Please note that all values here are machine-learned estimates of the indicated method's results, not actual calculations or measurements. Some random noise has been added.

The segregation energy (final minus initial energy as the dopant leaves the semiconductor interior for the best interface site) for interstitial Ta at the interface that Si(111) forms with Ag3Sb (remark: an idealized interface), according to estimated r2SCAN, is about -2.23 eV.
The minimum segregation energy (interface minus semiconductor interior, at the most favourable site) obtained with estimated r2SCAN for an interstitial Pd atom at the Si(110) face beneath a layer of V (remark: an idealized interface) is -2.3 eV.
Applied to a single Pd interstitial at the Si(110) face beneath a layer of Er3Si5 (remark: an idealized interface), estimated r2SCAN gives the bulk-to-interface transfer energy (dopant energy at the best interface site minus that in the semiconductor) as -2.7 eV.
With exchange and correlation described by estimated HSE06, the neutral-interstitial binding energy for the GaV cluster in silicon with an extra C atom between lattice sites attached is 6.4 eV.
